Output of a DFT surrogate for real and hypothetical materials:

When Cs2FrTaO4 (#148) is calculated with ML-PBE0, the static dielectric constant is 8.2.
We ran ML-r2SCAN meta-GGA on SrHfGeO5 (#12) and found that its static dielectric constant is 16.2.
We ran ML-r2SCAN meta-GGA on ordered SrHf0.5Zr0.5O3 (#14) and found that its static dielectric constant is 31.1.
We ran ML-r2SCAN meta-GGA on Ag2ZnGeS4 (#33) and found that its static dielectric constant is 8.9.